ML-HSE06 predicts that orthorhombic O14P5Y has an ion-clamped dielectric constant of 2.46.

ML-r²SCAN predicts that HfO24Ru4Ti7 (Fmm2, orthorhombic) has an ion-clamped dielectric constant of 9.1.

ML-HSE06 predicts that MoO5Sc2 (C2/c, monoclinic) has an ion-clamped dielectric constant of 5.10.

ML-r²SCAN and HSE06 gives B2H8Mg (P-1, triclinic) an ion-clamped dielectric constant of 2.52.

ML-HSE06 gives MgCoHfO4 (Imma) an ion-clamped dielectric constant of 3.65.

ML-r²SCAN+U and HSE06 predicts that MoO4Pb (I41/a, tetragonal) has an ion-clamped dielectric constant of 4.69.

ML-r²SCAN and HSE06 gives MgO6PaSb (P-1, triclinic) an ion-clamped dielectric constant of 3.89.

ML-r²SCAN predicts that Mg10S3Se5Te2 (I41/a, tetragonal) has an ion-clamped dielectric constant of 5.89.

ML-r²SCAN gives SrMo2O6 (Pbcn) an electronic dielectric permittivity εel (r2SCAN meta-GGA) of 5.18.

ML-HSE06 gives B2Cs3Nb3O12 (P31m, trigonal) an ion-clamped dielectric constant of 3.68.

ML-r²SCAN gives Bi2Se2Te (R3m, rhombohedral) an electronic dielectric permittivity εel (r2SCAN meta-GGA) of 18.3.

ML-HSE06 predicts that Ag3AsF8 (C222, orthorhombic) has an ion-clamped dielectric constant of 2.32.

ML-r²SCAN predicts that La2SnSe5 (Pnma) has an ion-clamped dielectric constant of 10.7.

ML-r²SCANh predicts that RbF·H2O (Pmma, orthorhombic) has an ion-clamped dielectric constant of 1.96.

ML-HSEsol predicts that Br3Cl16KRb4Sn8Te (P1, triclinic) has an ion-clamped dielectric constant of 3.94.

ML-r²SCAN+U and HSE06 predicts that KSr2Ti2OsO9 (P4mm) has an ion-clamped dielectric constant of 5.76.

ML-r²SCAN+U and HSE06 predicts that TlCoAsO4 (P1) has an ion-clamped dielectric constant of 3.53.

ML-HSE06 predicts that BaBeMg2Se4 (P31, trigonal) has an ion-clamped dielectric constant of 4.86.

ML-r²SCAN predicts that CsF13Sb4 (I-4, tetragonal) has an ion-clamped dielectric constant of 2.62.

ML-r²SCAN and r²SCAN+rVV10 predicts that Tl2SrSb4O12 (P-3m1) has an ion-clamped dielectric constant of 3.83.

ML-HSE06 gives double perovskite La2NiO6Ti an ion-clamped dielectric constant of 4.87.

ML-r²SCAN gives ScSbO4 (P21/c) an electronic dielectric permittivity εel (r2SCAN meta-GGA) of 4.19.

ML-r²SCAN gives Bi2Ge2O7 (Fd-3m) an electronic dielectric permittivity εel (r2SCAN meta-GGA) of 5.62.

ML-r²SCAN+U and HSE06 predicts that CoLu2O6Pt (P21/c, monoclinic) has an ion-clamped dielectric constant of 5.22.

ML-r²SCAN gives KO8Ta3 (P21/c, monoclinic) an electronic dielectric permittivity εel (r2SCAN meta-GGA) of 4.18.

ML-HSE06 predicts that CaVAsO6 (P-31c) has an ion-clamped dielectric constant of 4.27.

ML-HSE06 gives Cl12Cs3FeIn2 (P-42m, tetragonal) an ion-clamped dielectric constant of 2.93.

ML-HSE06 gives K6O7Si2 (P21/c, monoclinic) an ion-clamped dielectric constant of 2.35.

ML-r²SCAN predicts that HfIn2MgN4 (I-4, tetragonal) has an electronic dielectric permittivity εel (r2SCAN meta-GGA) of 6.05.

ML-HSE06 predicts that La2Be2SnO7 (P-421m) has an ion-clamped dielectric constant of 3.58.

ML-HSE06 predicts that K2O14P5Rb (Cc, monoclinic) has an ion-clamped dielectric constant of 2.22.

ML-r²SCAN gives CCa2Ge2HfN8 (P-3m1, trigonal) an electronic dielectric permittivity εel (r2SCAN meta-GGA) of 4.82.